Estimates, from a fitted model

# ML-estimated characteristic Debye temperature [K]; ML-estimated T_m [K]
SiIrGe 286, 1457
Fe2.92Ge0.51Sn0.51Te2 206, 1121
ZrNbTaAs3 382, 2083
CeRuC2 (cerium ruthenium carbide) 372, 1941
KCSAs 178, 632
BiBr2 (bismuth bromide) 117, 588
Pr5Sn3Cr intermetallic (P63/mcm, no. 193) 202, 1557
Eu0.6Gd0.4Ru0.92Sb (europium gadolinium ruthenium antimonide) (F-43m, no. 216) 226, 1641
YPt2CO2 287, 1614
MnCu4Pd 315, 1236
IrPSe (P4/nmm) 393, 1904
Ni0.92Pt0.08 intermetallic 424, 1695
Fe0.92Co0.08B (iron cobalt boride) 714, 1814
Al5V2 intermetallic 673, 1674
K3SrVCO7 312, 1171
RhPdZn intermetallic 312, 1465